EuKCl₄ (Pccn) by ML-r²SCAN, quasi-harmonic to first order => αV/3 at 300 K (r2SCAN) 26.7 ppm/K
a-SiO₂/a-HfO₂ interface with Lu–Y oxide interlayer (cation ratio 75:25) by ML-DFT-r2SCAN (remark: a learned potential made the glass; this method failed a lab check; the HfO2 is largely crystalline) => threshold voltage shift -0.270 V
TiHfBBr (R3m) by ML-DFT-r2SCAN => estimated bandgap energy 0.00 eV
InAl₃Rb₃Sb₅ (R32), at 300 K by ML-r²SCAN+rVV10 => isotopically pure κph 0.87 W m⁻¹ K⁻¹
CaTiF6 (R-3) by ML-DFT-r2SCAN (remark: without LO-TO splitting) => ω_max(Γ) 645 cm^-1
tetragonal MgF₂(110) with a cubic PbS(100) overlayer by ML-r²SCAN+rVV10 with HSE06 band edges => valence band offset ΔEv (positive if lower in MgF₂) 6.41 eV
ZnF₂ (P2₁/c), Hᵢ by an ML model of the study of a defect (r²SCAN, against HSE06's band edges) (remark: further charges may be stable) => mid-gap defect formation energy in the most favourable chemical-potential limit 0.38 eV
Na2Cu2HfSe4 (C2/m) by ML-DFT-HSE06 => estimated bandgap energy 0.54 eV